Predictions of a model fitted to DFT for possibly hypothetical materials

[ML-r2SCAN+D3] a-Ga–Si–As–Sb–S (39 at.% Ga, 23 at.% Si, 21 at.% As, 14 at.% Sb and 3 at.% S) (remark: a learned potential made the glass): predicted band gap excluding tail states = 1.52 eV